Machine-learning estimates, not calculations

compound & space group & system & method & result \\
\hline
monoclinic HfO2 & - & nearest-neighbor pair of an extra, interstitial O atom and an In_Hf substitution & surrogate HSE06 & binding energy (positive if they attract) (Fermi level at mid-gap) -0.25 eV \\
quartz (SiO2) & P3221 & 1NN complex of the Ag_Si substitutional defect with F at an interstitial site & ML-predicted HSE06 & binding energy of the pair in charge state -4 -1.34 eV \\
w-AlN & - & As_N substitution next to In substituting for Al & ML-HSE06 & charge-conserving binding energy for As_N(+2) + In_Al(0) → As_N–In_Al(+2) 0.23 eV \\
HfZrO4 & Pc & complex of a N atom occupying an O site and P in place of one O atom, an ordered alloy & ML-HSE06 & complex binding energy for total charge +6 2.28 eV \\
zinc-blende ZnSe & F-43m & 1NN complex of a single Zn vacancy with Ni at an interstitial site & estimated HSE06 & binding energy (positive if they attract) (v_Zn(0) + Ni_i(+2) → v_Zn–Ni_i(+2)) 1.04 eV \\
4H-SiC & P63mc & Al atom occupying a Si site next to an Al atom occupying a Si site & ML-HSE06 & binding energy associated with Al_Si(-1) + Al_Si(0) → Al_Si–Al_Si(-1) 0.15 eV \\
2H-MoS2 & P63/mmc & Ta substituting for Mo in the first coordination shell of an extra Fe atom between lattice sites & estimated HSE06 & reaction energy gain for Ta_Mo(-1) + Fe_i(+1) → Ta_Mo–Fe_i(0) 0.53 eV \\
wurtzite GaN & - & Se_N substitution beside Mg on the Ga site & ML-estimated HSE06 & neutral-state association energy 3.69 eV \\
hafnon, HfSiO4 & - & Nb occupying one Hf site as a nearest neighbour of the S_O substitutional defect & estimated HSE06 & binding energy (positive if they attract) (Fermi level at the conduction band's bottom) 0.48 eV \\
h-BN & P63/mmc & complex of a Hf atom occupying a B site and Mg replacing a B atom & surrogate HSE06 & binding energy (positive if they attract) (Hf_B(+1) + Mg_B(+1) → Hf_B–Mg_B(+2)) 0.57 eV \\
zinc-blende InP & F-43m & substitutional S on the P site in the first coordination shell of Na occupying one In site & surrogate HSE06 & pair binding energy at total charge 0 0.86 eV \\
diamond-cubic Ge & - & O on Ge's site next to P on Ge's site & ML-predicted HSE06 & complex binding energy with E_F at the valence band's top 0.5 eV \\
rock-salt MgO & - & complex of Ag at a Mg site and an extra, interstitial F atom & ML-predicted HSE06 & charge-neutral pair binding energy 0.83 eV \\
rhombohedral LaAlO3 & - & complex of a N_O substitution and substitutional Zn on the Al sublattice & ML-estimated HSE06 & binding energy associated with N_O(+1) + Zn_Al(-1) → N_O–Zn_Al(0) 0.57 eV \\
cubic GaP & - & Sc_Ga substitutional defect paired with one Be atom in place of a host Ga atom at nearest-neighbour distance & ML-predicted HSE06 & binding energy (Fermi level at the conduction band's bottom) 0.05 eV \\
crystalline InGaZnO4, with Ga and Zn ordered in rows & - & Sc on Ga's site next to Sc on In's site & ML-predicted HSE06 & binding energy at E_F = the conduction band's bottom 0.08 eV \\
rutile SnO2 & - & Cl on the O site next to Zn in place of one Sn atom & ML-predicted HSE06 & binding energy (positive if they attract) (Fermi level at the valence band's top) 1.59 eV \\
zircon-type ZrSiO4 & - & H_i interstitial beside substitutional Mn on the Si sublattice & ML-HSE06 & pair binding energy at total charge +1 0.26 eV \\
zinc-blende GaSb & - & first-neighbour pair formed by the Mo-on-Ga substitution and a single F atom replacing Sb & ML-predicted HSE06 & energy released by the reaction F_Sb(0) + Mo_Ga(0) → F_Sb–Mo_Ga(0) 0.8 eV \\
α-Al2O3 & R-3c & C on Al's site next to interstitial N & surrogate HSE06 & binding energy (positive if they attract) (C_Al(+1) + N_i(+2) → C_Al–N_i(+3)) 1.47 eV \\
hexagonal La2O3 & P-3m1 & Ag_La-Sr_La pair & surrogate HSE06 & binding energy of the -1 complex 0.36 eV \\
rutile TiO2 & P42/mnm & Ge on Ti's site next to I on O's site & ML-estimated HSE06 & binding energy (positive if they attract) (Ge_Ti(0) + I_O(+1) → Ge_Ti–I_O(+1)) 0.15 eV \\
monoclinic ZrO2 & - & nearest-neighbor pair of substitutional tellurium on the oxygen sublattice and carbon at an oxygen site & ML-estimated HSE06 & binding energy (positive if they attract) (Fermi level at mid-gap) 1.51 eV \\
zinc-blende GaAs & - & nearest-neighbor pair of Mg in place of one Ga atom and Cu at a Ga site & ML-estimated HSE06 & binding energy (positive if they attract) (Fermi level at mid-gap) -0.36 eV \\